Approximate values: calculated results with some random noise added.

The approximate HSE06 hybrid DFT prediction for the impurity segregation energy (interface minus bulk Si₀.₇₅Ge₀.₂₅) of interstitial chlorine at the interface of Si₀.₇₅Ge₀.₂₅ grown on (110)-oriented silicon (1.19 × 10¹⁴ atoms per square centimeter) (remark: the alloy is an ordered stand-in) is about 0.00 eV.
The approximate HSE06 hybrid DFT number for the ε(-/0) − Ev of the (La_Hf + Si_Hf) complex in ordered Hf₀.₅Zr₀.₅O₂ (Pc, ordered arrangement of the alloy atoms) (remark: La_Hf–Si_Hf(-1) can rearrange into a lower defect) is about 1.0 eV.
The approximate HSE06 hybrid DFT relative energy for As-site substitution in the fourth GaAs atomic layer (main interface site = 0) for the Al₀.₂₅Ga₀.₇₅As/GaAs(001) heterojunction with an interfacial C_As defect (1.56 × 10¹⁴ atoms per square centimeter) is about 0.07 eV.
Entry for monolayer ZrSe2 on Pb(110) (remark: this method failed a lab check: a barrier's change between two contacts, against spectra): approximate r2SCAN+rVV10 with HSE06 band edges p-SBH = about 0.7 eV.
Density functional theory with approximate HSE06 hybrid DFT puts the pairing energy for Fermi energy at the valence band edge (positive = bound) for the (C_P + V_In) complex in InP (remark: C_P–v_In(+3) can rearrange into a lower defect; C_P–v_In can rearrange into a lower defect; v_In(0) can rearrange into a lower defect; the host may rearrange around v_In(0); v_In can rearrange into a lower defect) at about 2.92 eV.
The approximate r2SCAN meta-GGA data give the GB segregation free energy for cobalt containing dissolved yttrium at 450 kelvin as -2.71 eV.
For the (Mg_Hf + Sr_Hf) complex in ordered Hf₀.₅Zr₀.₅O₂ (Pc, ordered arrangement of the alloy atoms) (remark: the host may rearrange around Mg_Hf–Sr_Hf(-2)), we find the approximate r2SCAN meta-GGA pairing energy for (Mg_Hf-Sr_Hf)[2-] formed from Mg_Hf[2-] + Sr_Hf[0] (positive = bound) to be 1.32 eV.
Approximate r2SCAN meta-GGA predicts the unrelaxed work of adhesion for a La₃Sc gate on amorphous zirconia (remark: a learned potential made the glass) to be about 4.58 J m-2.
Within approximate r2SCAN meta-GGA, the migration barrier height along [0 0 1] for Cr migration by the interstitial mechanism in Al2O3 (R-3c, corundum, charge +3, unpaired electrons: 3) (remark: 1 of the search's elastic bands or relaxations gave no result, which could hide a lower path) comes to 3.26 eV.
We consider interstitial H at the In₀.₅Al₀.₅P/In₀.₅Ga₀.₅P(001) interface (1.55 × 10¹⁴ atoms per square centimeter), for which the approximate HSE06 hybrid DFT ΔE for solute transfer (bulk In₀.₅Ga₀.₅P → bulk In₀.₅Al₀.₅P) is 0.02 eV.
Property: rigid work of separation; system: monolayer BiOBr on ZrSiTe; approximate r2SCAN+rVV10 value: about 0.3 J m-2.
Note that the approximate r2SCAN meta-GGA GB segregation free energy for silver containing dissolved iodine at 850 kelvin is -0.64 eV.
We report the approximate HSE06 hybrid DFT pairing energy for neutral defects (positive = bound) for the (Al_In + N_O) complex in cubic In₂O₃ as about 0.12 eV.
The table lists the approximate r2SCAN meta-GGA unrelaxed work of adhesion for a largely disordered MoSr gate on amorphous hafnium oxide, interfacial oxygen 7 nm⁻² (remark: a learned potential made the glass) as about 3.04 J m-2.
